Estimates, from a fitted model

# ML-estimated modulus of rigidity [GPa]; ML-estimated volume per atom [Å³]; ML-estimated ΔH_f [eV/at.]; ML-estimated highest zone-centre phonon frequency [cm-1]
CrSb<sub>12</sub> is 23 28.2 -0.02 195
Mo<sub>5</sub>SnC<sub>2</sub> is 100 13.52 -0.09 652
Ba2GaCl7 is 12 28.2 -2.38 333
K<sub>3</sub>Tb<sub>2</sub>Nb<sub>3</sub>O<sub>12</sub> is 44 14.83 -3.06 850
Pr3Mn3Co2 is 20 20.2 -0.06 243
K0.99Zr0.01Br is 7.5 36.3 -2.03 119
FeGa<sub>1.7</sub>In<sub>0.3</sub> [P6<sub>3</sub>/mmc, #194] is 50 15.13 -0.14 281
RbBaF3 [Pm-3m] is 18 22.0 -3.63 282
Cr<sub>5</sub>Ni<sub>2</sub> is 100 11.72 0.03 325
Ba<sub>4</sub>CuSb<sub>10</sub> is 21 32.9 -0.68 176
Ga3InAs4 is 40 23.8 -0.37 263
BaGdFeCoO5 is 61 13.05 -2.54 693
Pd<sub>0.2</sub>Rh<sub>0.8</sub> is 120 13.94 0.02 230
Na<sub>0.968</sub>Ca<sub>0.05</sub>Al<sub>0.95</sub>Mg<sub>0.032</sub>Ti<sub>2</sub>S<sub>6</sub> is 22 20.9 -1.44 481
SrMgC2SeO8 is 33 12.30 -2.06 1409
SmFe10.06Mo1.94 is 71 13.53 -0.01 334